(Be,Cs)Ox-inserted amorphous SiO₂/HfO₂ (inserted cations: 50% Be, 50% Cs)
functional: ML-r²SCAN
remark: a learned potential made the glass; this method failed a lab check; the HfO2 is largely crystalline
Vth change: -1.285 V

(Be,Li)Ox-inserted amorphous SiO₂/HfO₂ (inserted cations: 75% Be, 25% Li)
functional: ML-r²SCAN
remark: a learned potential made the glass; this method failed a lab check; the HfO2 is largely crystalline
Vth change: -0.226 V

(Ga,V)Ox-inserted amorphous SiO₂/HfO₂ (inserted cations: 75% Ga, 25% V)
functional: ML-r²SCAN
remark: a learned potential made the glass; this method failed a lab check; the HfO2 is largely crystalline
Vth change: 0.076 V

(U,Lu)Ox-inserted amorphous SiO₂/HfO₂ (inserted cations: 50% U, 50% Lu)
functional: ML-r²SCAN
remark: a learned potential made the glass; this method failed a lab check; the HfO2 is largely crystalline
Vth change: -0.107 V

(Pa,Na)Ox-inserted amorphous SiO₂/HfO₂ (inserted cations: 75% Pa, 25% Na)
functional: ML-r²SCAN
remark: a learned potential made the glass; this method failed a lab check; the HfO2 is largely crystalline
Vth change: -0.539 V

amorphous SiO₂/HfO₂ with a mixed-oxide dipole layer (50% Tc, 50% Sc, 3.6×10¹⁴ cations/cm²)
functional: ML-r²SCAN
remark: a learned potential made the glass; this method failed a lab check; the HfO2 is largely crystalline
Vth change: -0.208 V

amorphous SiO2/HfO2 with an oxide layer of 50% Ba and 50% La, at 3.6×10¹⁴ cations/cm²
functional: ML-r²SCAN
remark: a learned potential made the glass; this method failed a lab check; the HfO2 is largely crystalline
Vth change: -1.063 V

amorphous SiO₂/HfO₂ interface modified by a layer of bismuth oxide
functional: ML-r²SCAN
remark: a learned potential made the glass; this method failed a lab check; the HfO2 is largely crystalline
Vth change: -0.719 V

amorphous SiO2/HfO2 with an oxide layer of 50% Sr and 50% Nd
functional: ML-r²SCAN
remark: a learned potential made the glass; this method failed a lab check; the HfO2 is largely crystalline
Vth change: -0.921 V

amorphous SiO2/HfO2 with an oxide layer of 75% Sn and 25% Dy
functional: ML-r²SCAN
remark: a learned potential made the glass; this method failed a lab check; the HfO2 is largely crystalline
Vth change: -0.101 V

amorphous SiO2/HfO2 with an oxide layer of 75% Ba and 25% B
functional: ML-r²SCAN
remark: a learned potential made the glass; this method failed a lab check; the HfO2 is largely crystalline
Vth change: -1.221 V

(Ga,Sc)Ox-inserted amorphous SiO₂/HfO₂ (inserted cations: 75% Ga, 25% Sc)
functional: ML-r²SCAN
remark: a learned potential made the glass; this method failed a lab check; the HfO2 is largely crystalline
Vth change: 0.048 V

(Rb,Pm)Ox-inserted amorphous SiO₂/HfO₂ (inserted cations: 75% Rb, 25% Pm)
functional: ML-r²SCAN
remark: a learned potential made the glass; this method failed a lab check; the HfO2 is largely crystalline
Vth change: -1.758 V

(Ba,Be)Ox-inserted amorphous SiO₂/HfO₂ (inserted cations: 75% Ba, 25% Be)
functional: ML-r²SCAN
remark: a learned potential made the glass; this method failed a lab check; the HfO2 is largely crystalline
Vth change: -1.161 V

(U,Sc)Ox-inserted amorphous SiO₂/HfO₂ (inserted cations: 75% U, 25% Sc)
functional: ML-r²SCAN
remark: a learned potential made the glass; this method failed a lab check; the HfO2 is largely crystalline
Vth change: -0.176 V

(Ce,Sc)Ox-inserted amorphous SiO₂/HfO₂ (inserted cations: 75% Ce, 25% Sc)
functional: ML-r²SCAN
remark: a learned potential made the glass; this method failed a lab check; the HfO2 is largely crystalline
Vth change: -0.438 V

(B,Sn)Ox-inserted amorphous SiO₂/HfO₂ (inserted cations: 50% B, 50% Sn)
functional: ML-r²SCAN
remark: a learned potential made the glass; this method failed a lab check; the HfO2 is largely crystalline
Vth change: -0.084 V

(Pm,Mg)Ox-inserted amorphous SiO₂/HfO₂ (inserted cations: 75% Pm, 25% Mg)
functional: ML-r²SCAN
remark: a learned potential made the glass; this method failed a lab check; the HfO2 is largely crystalline
Vth change: -0.521 V

(B,In)Ox-inserted amorphous SiO₂/HfO₂ (inserted cations: 50% B, 50% In)
functional: ML-r²SCAN
remark: a learned potential made the glass; this method failed a lab check; the HfO2 is largely crystalline
Vth change: -0.122 V

(Tb,Nb)Ox-inserted amorphous SiO₂/HfO₂ (inserted cations: 75% Tb, 25% Nb)
functional: ML-r²SCAN
remark: a learned potential made the glass; this method failed a lab check; the HfO2 is largely crystalline
Vth change: -0.285 V

(Lu,Ca)Ox-inserted amorphous SiO₂/HfO₂ (inserted cations: 50% Lu, 50% Ca)
functional: ML-r²SCAN
remark: a learned potential made the glass; this method failed a lab check; the HfO2 is largely crystalline
Vth change: -0.595 V

(Ba,Yb)Ox-inserted amorphous SiO₂/HfO₂ (inserted cations: 75% Ba, 25% Yb)
functional: ML-r²SCAN
remark: a learned potential made the glass; this method failed a lab check; the HfO2 is largely crystalline
Vth change: -1.164 V

(La,W)Ox-inserted amorphous SiO₂/HfO₂ (inserted cations: 50% La, 50% W)
functional: ML-r²SCAN
remark: a learned potential made the glass; this method failed a lab check; the HfO2 is largely crystalline
Vth change: -0.418 V

amorphous SiO2/HfO2 with an oxide layer of 75% Mo and 25% Li
functional: ML-r²SCAN
remark: a learned potential made the glass; this method failed a lab check; the HfO2 is largely crystalline
Vth change: -0.570 V

(Ta,Sr)Ox-inserted amorphous SiO₂/HfO₂ (inserted cations: 50% Ta, 50% Sr)
functional: ML-r²SCAN
remark: a learned potential made the glass; this method failed a lab check; the HfO2 is largely crystalline
Vth change: -0.656 V

(W,P)Ox-inserted amorphous SiO₂/HfO₂ (inserted cations: 75% W, 25% P)
functional: ML-r²SCAN
remark: a learned potential made the glass; this method failed a lab check; the HfO2 is largely crystalline
Vth change: -0.269 V

amorphous SiO2/HfO2 with an oxide layer of 75% In and 25% Ce
functional: ML-r²SCAN
remark: a learned potential made the glass; this method failed a lab check; the HfO2 is largely crystalline
Vth change: -0.244 V

(Y,Be)Ox-inserted amorphous SiO₂/HfO₂ (inserted cations: 75% Y, 25% Be)
functional: ML-r²SCAN
remark: a learned potential made the glass; this method failed a lab check; the HfO2 is largely crystalline
Vth change: -0.304 V

(Al,Ba)Ox-inserted amorphous SiO₂/HfO₂ (inserted cations: 75% Al, 25% Ba)
functional: ML-r²SCAN
remark: a learned potential made the glass; this method failed a lab check; the HfO2 is largely crystalline
Vth change: -0.402 V

(Ba,Gd)Ox-inserted amorphous SiO₂/HfO₂ (inserted cations: 50% Ba, 50% Gd)
functional: ML-r²SCAN
remark: a learned potential made the glass; this method failed a lab check; the HfO2 is largely crystalline
Vth change: -0.970 V

(Sr,V)Ox-inserted amorphous SiO₂/HfO₂ (inserted cations: 50% Sr, 50% V)
functional: ML-r²SCAN
remark: a learned potential made the glass; this method failed a lab check; the HfO2 is largely crystalline
Vth change: -0.622 V